# Machine-learning estimates for materials that may not exist

According to ML-r²SCAN, the (001) surface of YTi16AlN8 in I4/m has a workfunction of 3.36 eV.
According to ML-r²SCAN, amorphous Cr48Bi23Pb16Cu13 oxide (remark: a learned potential made the glass) has a low-frequency dielectric constant of 18.2.